| Formula | Theory | Φ(In) − Φ(W₃B₄) [eV] |
|---|---|---|
| film of In(001) on W₃B₄(101) (Immm) | ML-r2SCAN+rVV10 | -0.7 |